Estimates, from a fitted model

Columns: ML-estimated volume per atom [Å³]; ML-estimated hardness [GPa]; ML-estimated formation enthalpy [eV/atom]; ML-estimated thermal expansion coefficient α [×10⁻⁶ K⁻¹]
SrMo6O8 | 12.3 10.3 -1.90 11.9
Ba$_{2}$Mn$_{3}$Te$_{6}$O$_{18}$ | 15.8 3.82 -1.77 13.4
Ag$_{2}$Mo$_{3}$Se$_{4}$ | 19.8 2.34 -0.41 11.6
Gd$_{3}$Te$_{5}$Pb$_{4}$Cl$_{3}$O$_{22}$ | 15.3 3.20 -1.82 11.9
NaLiSiS$_{3}$ | 21 1.84 -1.23 19.9
LiV$_{3}$Se$_{2}$S$_{12}$ | 22 1.97 -0.64 20.7
Ce$_{3}$BiCl$_{3}$ | 30 2.22 -1.97 17.8
NdCuAsO | 16.7 4.47 -1.89 14.0
Mg0.83Zn0.17Fe2O4 | 10.6 9.1 -2.07 8.3
CaAs$_{2}$P$_{2}$H$_{8}$O$_{14}$ | 10.7 2.52 -1.72 19.3
CsNb(NO$_{4}$)$_{2}$ | 15.8 1.56 -1.17 26.7
CsSV$_{3}$O$_{11}$ | 14.7 4.00 -2.18 17.8
Na$_{3}$TlCl$_{6}$ | 25 0.53 -1.58 35.8
IrLiO$_{6}$Ca$_{3}$ | 11.9 7.0 -2.45 13.6
NaLaMnO$_{3}$ [#12] | 13.9 4.39 -2.71 15.0
YbCd$_{2}$Si$_{2}$ | 21 4.10 -0.30 15.6